{"compound": "RbMgInBr6", "space_group": "P-31c", "method": "ML-r²SCAN+rVV10", "vibrational Helmholtz energy A_vib at 1000 K [meV/atom]": -520}